Sb6Cs2O (space group Pca21) by ML-r2SCAN => bulk modulus B0 10.7 GPa
Ge4Si4B9As8N9 (space group P3m1) by ML-r2SCAN => bulk modulus B0 66 GPa
TiTcSn4 (space group I422) by ML-r2SCAN => bulk modulus B0 109 GPa
CsPtWSi2N5 (space group P3m1) by ML-r2SCAN+rVV10 => bulk modulus B0 92 GPa
Ca3InN3 (space group P21/c) by ML-r2SCAN => bulk modulus B0 87 GPa
BaAuSeF (space group Cmme) by ML-r2SCAN => bulk modulus B0 46.9 GPa
FePtP6 (space group C2/m) by ML-r2SCAN => bulk modulus B0 157 GPa
Si15As16P2S15 (space group P1) by ML-r2SCAN => bulk modulus B0 21.1 GPa